Estimates for ideal, clean interfaces

ML-estimated r²SCAN+rVV10 predicts that tetragonal Ba₂CaWO₆ (001) on orthorhombic OsP₂ (101) has a work of separation of 1.55 J/m².